Estimates from a network trained on simulations for known or invented materials:

ML-r2SCAN meta-GGA run on tetragonal AgAlCd2O4 in I-4 finished: predicted band gap = 0.23 eV
ML-r2SCAN+rVV10 run on monoclinic NiPd4Pt4Sb3Y in Cm finished: predicted band gap = 0.00 eV
ML-r2SCAN+rVV10 run on tetragonal Br2CeO2Tb in P4mm (remark: 4f levels left out) finished: predicted band gap = 0.77 eV
ML-r2SCAN+rVV10 run on Cu2CrTe4 in P-42m finished: predicted band gap = 0.00 eV
ML-r2SCAN meta-GGA run on trigonal Hf6N in P-31m finished: predicted band gap = 0.00 eV
ML-r2SCAN+rVV10 run on orthorhombic Ag2CuO4Te in P222 finished: predicted band gap = 0.82 eV
ML-r2SCAN+U+rVV10 run on rhombohedral Cl8Co2Fr3 in R-3m finished: predicted band gap = 0.00 eV
ML-r2SCAN meta-GGA run on Bi3SnS6 in P21/m finished: predicted band gap = 0.00 eV